Estimated by a model fitted to DFT

According to estimated HSE06, S on Mo's site next to Se on S's site in 2H-MoS2 in P63/mmc has a complex binding energy for S$_{\mathrm{Mo}}^{2-}$ + Se$_{\mathrm{S}}^{0}$ → (S$_{\mathrm{Mo}}$–Se$_{\mathrm{S}}$)$^{2-}$ (positive if bound) of 0.1 eV.

According to ML-predicted HSE06, K on Ga's site next to Na on Ga's site in β-Ga2O3 in C2/m has a complex binding energy for K$_{\mathrm{Ga}}^{0}$ + Na$_{\mathrm{Ga}}^{0}$ → (K$_{\mathrm{Ga}}$–Na$_{\mathrm{Ga}}$)$^{0}$ (positive if bound) of 2.14 eV.

According to ML-HSE06, the Ca$_{\mathrm{Zr}}$–O$_{\mathrm{i}}$ pair in baddeleyite (ZrO$_2$) has a complex binding energy for Fermi level at the host's own trapped hole's level (positive if bound) of 0.47 eV.

According to surrogate HSE06, the I$_{\mathrm{F}}$–H$_{\mathrm{i}}$ pair in fluorite CaF$_2$ has a complex binding energy for I$_{\mathrm{F}}^{0}$ + H$_{\mathrm{i}}^{1+}$ → (I$_{\mathrm{F}}$–H$_{\mathrm{i}}$)$^{1+}$ (positive if bound) of 1.05 eV.

According to ML-estimated HSE06, the O$_{\mathrm{Ge}}$–Vac$_{\mathrm{Ge}}$ pair in zincblende SiGe (an ordered alloy) has a complex binding energy for neutral defects (positive if bound) of 1.8 eV.

According to ML-HSE06, the Si$_{\mathrm{Al}}$–Li$_{\mathrm{i}}$ pair in wurtzite AlN in P6$_3$mc has a complex binding energy for Si$_{\mathrm{Al}}^{1+}$ + Li$_{\mathrm{i}}^{1+}$ → (Si$_{\mathrm{Al}}$–Li$_{\mathrm{i}}$)$^{2+}$ (positive if bound) of -0.57 eV.

At the ML-estimated HSE06 level, the B$_{\mathrm{Si}}$–Te$_{\mathrm{C}}$ pair in 4H-SiC shows a complex binding energy for E$_F$ at the VBM (positive if bound) of 2.15 eV.

According to surrogate HSE06, the F$_{\mathrm{i}}$–Ga$_{\mathrm{i}}$ pair in α-GaN has a complex binding energy for E$_F$ at the CBM (positive if bound) of 1.11 eV.

At the ML-predicted HSE06 level, the Al$_{\mathrm{Cd}}$–F$_{\mathrm{Te}}$ pair in zincblende CdTe shows a complex binding energy for neutral defects (positive if bound) of 0.72 eV.

At the ML-HSE06 level, interstitial H next to interstitial Li in InGaZnO4 in P2/m (an ordered alloy) shows a complex binding energy for neutral defects (positive if bound) of -0.17 eV.

According to ML-estimated HSE06, the W$_{\mathrm{B}}$–W$_{\mathrm{B}}$ pair in cubic BAs has a complex binding energy for neutral defects (positive if bound) of 0.68 eV.

At the surrogate HSE06 level, the Sn$_{\mathrm{Y}}$–Ta$_{\mathrm{Y}}$ pair in cubic Y$_2$O$_3$ in Ia-3 shows a complex binding energy for Sn$_{\mathrm{Y}}^{1-}$ + Ta$_{\mathrm{Y}}^{1+}$ → (Sn$_{\mathrm{Y}}$–Ta$_{\mathrm{Y}}$)$^{0}$ (positive if bound) of 0.74 eV.

According to surrogate HSE06, the Mg$_{\mathrm{Si}}$–O$_{\mathrm{i}}$ pair in diamond cubic Si in Fd-3m has a complex binding energy for Mg$_{\mathrm{Si}}^{0}$ + O$_{\mathrm{i}}^{0}$ → (Mg$_{\mathrm{Si}}$–O$_{\mathrm{i}}$)$^{0}$ (positive if bound) of 1.26 eV.

According to surrogate HSE06, the P$_{\mathrm{Ge}}$–Se$_{\mathrm{Ge}}$ pair in diamond-cubic Ge has a complex binding energy for neutral defects (positive if bound) of 0.47 eV.

At the ML-predicted HSE06 level, the Ca$_{\mathrm{Al}}$–F$_{\mathrm{O}}$ pair in alpha-Al$_2$O$_3$ in R-3c shows a complex binding energy for Ca$_{\mathrm{Al}}^{1-}$ + F$_{\mathrm{O}}^{1-}$ → (Ca$_{\mathrm{Al}}$–F$_{\mathrm{O}}$)$^{2-}$ (positive if bound) of 0.55 eV.

According to ML-estimated HSE06, the Cl$_{\mathrm{O}}$–S$_{\mathrm{O}}$ pair in cuprite Cu$_2$O has a complex binding energy for Cl$_{\mathrm{O}}^{1-}$ + S$_{\mathrm{O}}^{0}$ → (Cl$_{\mathrm{O}}$–S$_{\mathrm{O}}$)$^{1-}$ (positive if bound) of -0.07 eV.